# Approximate values from a learned model (not simulated directly)

| Formula | Theory | Remark | Predicted Tauc band gap [eV] |
|---|---|---|---|
| a-B0.5Sn0.39Ti0.11O1.75 | ML-r2SCAN with HSE06's shift | a learned potential made the glass; this method failed a lab check | 4.0 |
| a-Bi0.67Zn0.3Ba0.03O1.335 | ML-r2SCAN with HSE06's shift | a learned potential made the glass; this method failed a lab check | 3.0 |
| a-Hf0.74Ti0.26OxNy (N/(N+O) = 0.29) | ML-r2SCAN with HSE06's shift | a learned potential made the glass; this method failed a lab check | 3.3 |
| a-Ag8Se45Sr47 | ML-r2SCAN with HSE06's shift | a learned potential made the glass; this method failed a lab check | 2.3 |
| a-Zr0.51Hf0.25Ti0.24OxNy (N/(N+O) = 0.13) | ML-r2SCAN with HSE06's shift | a learned potential made the glass; this method failed a lab check | 3.7 |
| a-Al0.77Lu0.14La0.09O1.5 | ML-r2SCAN with HSE06's shift | a learned potential made the glass; this method failed a lab check | 6.1 |
| a-In13Sb13Se60Ti14 | ML-r2SCAN with HSE06's shift | a learned potential made the glass; this method failed a lab check | 1.5 |
| amorphous B86Mg11Si3 oxynitride with 20% N | ML-r2SCAN with HSE06's shift | a learned potential made the glass; this method failed a lab check | 5.8 |